Neural-network predictions for possibly hypothetical materials:

Al0.125Ga0.875Sb/Zn0.5625Cd0.4375Te on In0.75Al0.25As(001) was studied in ML-HSE06 + SOC (remark: this method failed a lab check), where its conduction band offset (Zn0.5625Cd0.4375Te relative to Al0.125Ga0.875Sb) equals 0.16 eV.
Within ML-HSE06 + SOC, In0.125Ga0.875N/In0.1875Al0.8125Sb on GaN(0001) (remark: this method failed a lab check) is found to have a conduction band offset (In0.1875Al0.8125Sb relative to In0.125Ga0.875N) of 0.06 eV.
Within ML-HSE06 + SOC, Hg0.125Zn0.8125Mg0.0625Se/Ge on GaAs(001) (remark: this method failed a lab check) is found to have a conduction band offset (Ge relative to Hg0.125Zn0.8125Mg0.0625Se) of 0.12 eV.
Within ML-HSE06 + SOC, In0.3125Al0.6875As/InAs0.6875P0.3125 on GaSb(110) (remark: this method failed a lab check) is found to have a conduction band offset (InAs0.6875P0.3125 relative to In0.3125Al0.6875As) of -0.53 eV.
Within ML-HSE06 + SOC, Al0.5625Ga0.4375As0.25Sb0.75/AlSb, strained to InAs0.6875P0.3125 (001) (remark: this method failed a lab check) is found to have a conduction band offset (AlSb relative to Al0.5625Ga0.4375As0.25Sb0.75) of -0.02 eV.
Within ML-HSE06 + SOC, CdS0.8125Se0.1875/GaAs0.6875Sb0.3125 on InP(001) (remark: this method failed a lab check) is found to have a conduction band offset (GaAs0.6875Sb0.3125 relative to CdS0.8125Se0.1875) of 0.30 eV.
Within ML-HSE06 + SOC, Hg0.375Cd0.625Se0.75Te0.25/InP on MgSe0.375Te0.625(001) (remark: this method failed a lab check) is found to have a conduction band offset (InP relative to Hg0.375Cd0.625Se0.75Te0.25) of 0.40 eV.
In0.75Al0.1875Ga0.0625As/Ga0.3125In0.6875As, strained to InP (001) was studied in ML-HSE06 + SOC (remark: this method failed a lab check), where its conduction band offset (In0.6875Ga0.3125As relative to In0.75Al0.1875Ga0.0625As) equals -0.21 eV.
Ga0.8125Al0.1875As/AlP0.125As0.875, strained to AlAs (110) was studied in ML-HSE06 + SOC (remark: this method failed a lab check), where its conduction band offset (AlAs0.875P0.125 relative to Al0.1875Ga0.8125As) equals -0.03 eV.
Within ML-HSE06 + SOC, Ge/Cd0.5Zn0.5S, strained to InP (001) (remark: this method failed a lab check) is found to have a conduction band offset (Zn0.5Cd0.5S relative to Ge) of 0.14 eV.
Within ML-HSE06 + SOC, Ga0.9375In0.0625As/Al0.6875In0.3125As, strained to AlAs (001) (remark: this method failed a lab check) is found to have a conduction band offset (In0.3125Al0.6875As relative to In0.0625Ga0.9375As) of 0.33 eV.
Ga0.625In0.375P/Ga0.3125Al0.6875P, strained to GaSb (001) was studied in ML-HSE06 + SOC (remark: this method failed a lab check), where its conduction band offset (Al0.6875Ga0.3125P relative to In0.375Ga0.625P) equals -0.03 eV.
Within ML-HSE06 + SOC, In0.1875Al0.75Ga0.0625Sb/In0.6875Al0.3125As0.75Sb0.25, strained to InP (001) (remark: this method failed a lab check) is found to have a conduction band offset (In0.6875Al0.3125As0.75Sb0.25 relative to In0.1875Al0.75Ga0.0625Sb) of -0.54 eV.
GaP/Hg0.1875Zn0.8125S0.375Se0.625, strained to Al0.5Ga0.5As (001) was studied in ML-HSE06 + SOC (remark: this method failed a lab check), where its conduction band offset (Hg0.1875Zn0.8125S0.375Se0.625 relative to GaP) equals -0.30 eV.
GaP/AlAs0.5625P0.4375 on GaP(001) was studied in ML-HSE06 + SOC (remark: this method failed a lab check), where its conduction band offset (AlAs0.5625P0.4375 relative to GaP) equals -0.56 eV.
Within ML-HSE06 + SOC, GaSb0.8125As0.1875/In0.0625Al0.875Ga0.0625As, strained to In0.125Al0.875Sb (001) (remark: this method failed a lab check) is found to have a conduction band offset (In0.0625Al0.875Ga0.0625As relative to GaAs0.1875Sb0.8125) of 0.16 eV.
Within ML-HSE06 + SOC, Ga0.4375In0.5625As/In0.5625Al0.1875Ga0.25As0.8125Sb0.1875, strained to In0.375Ga0.625As (001) (remark: this method failed a lab check) is found to have a conduction band offset (In0.5625Al0.1875Ga0.25As0.8125Sb0.1875 relative to In0.5625Ga0.4375As) of 0.22 eV.
Within ML-HSE06 + SOC, Si0.71875Ge0.21875Sn0.0625/Ge0.71875Si0.28125, strained to In0.75Al0.25P (001) (remark: this method failed a lab check) is found to have a conduction band offset (Si0.28125Ge0.71875 relative to Si0.71875Ge0.21875Sn0.0625) of 0.27 eV.
Within ML-HSE06 + SOC, Mg0.8125Hg0.1875Te/Mg0.25Cd0.75Te, strained to In0.75Al0.25Sb (110) (remark: this method failed a lab check) is found to have a conduction band offset (Cd0.75Mg0.25Te relative to Hg0.1875Mg0.8125Te) of -0.15 eV.
Within ML-HSE06 + SOC, In0.9375Ga0.0625As0.9375Sb0.0625/Al0.1875Ga0.8125As0.75P0.25, strained to Si0.0625Ge0.9375 (001) (remark: this method failed a lab check) is found to have a conduction band offset (Al0.1875Ga0.8125As0.75P0.25 relative to In0.9375Ga0.0625As0.9375Sb0.0625) of 0.83 eV.
Within ML-HSE06 + SOC, Hg0.3125Mg0.6875S0.5625Te0.4375/CdSe0.4375S0.5625, strained to Si0.59Ge0.41 (001) (remark: this method failed a lab check) is found to have a conduction band offset (CdS0.5625Se0.4375 relative to Hg0.3125Mg0.6875S0.5625Te0.4375) of -0.45 eV.
Within ML-HSE06 + SOC, Al0.5In0.5As/Ge, strained to InP (110) (remark: this method failed a lab check) is found to have a conduction band offset (Ge relative to In0.5Al0.5As) of -0.52 eV.
Al0.125Ga0.875As0.625P0.375/Al0.25In0.75As, strained to InAs (001) was studied in ML-HSE06 + SOC (remark: this method failed a lab check), where its conduction band offset (In0.75Al0.25As relative to Al0.125Ga0.875As0.625P0.375) equals -0.10 eV.
Within ML-HSE06 + SOC, In0.8125Al0.1875P/In0.5Al0.5As0.75Sb0.25 on In0.625Ga0.375As(001) (remark: this method failed a lab check) is found to have a conduction band offset (In0.5Al0.5As0.75Sb0.25 relative to In0.8125Al0.1875P) of 0.03 eV.